ML estimates for possibly hypothetical materials (not calculations).

Compound  Symmetry  Functional  Strongest infrared line [cm-1]
I₃RbTi  C2/m, no. 12  ML-r2SCAN+U+rVV10 and HSE06  178
O₂₁Sc₄Si₆Y₂  P2₁/c, no. 14  ML-DFT (r2SCAN)  903
B₂GeMgO₆  R3̄, no. 148  ML-DFT (r2SCAN)  1282
Li₂O₇S₃  P2₁/m, no. 11  ML-DFT (r2SCAN)  978
Ca₄SeTe₃  P4̄m2, no. 115  ML-r2SCAN+rVV10 and r2SCAN  191
AsBiCa₂OSr₂  I4mm, no. 107  ML-r2SCAN+rVV10 and r2SCAN  303
CaO₃Sn  Pm3̄m, no. 221  ML-DFT (r2SCAN)  450
AlO₄W  Cmmm, no. 65  ML-PBEsol+U  377
KNdS₄Sn  P2₁, no. 4  ML-r2SCAN+rVV10 and r2SCAN  248
Ge₃O₉Sb₂Sr  P2₁, no. 4  ML-DFT (r2SCAN)  613
Ba3SnTeS4  Cmcm  ML-r2SCAN+rVV10 and r2SCAN  329
C₁₇H₂₀F₂N₄O₃S  P1, no. 1  ML-r2SCAN+U and HSE06  2051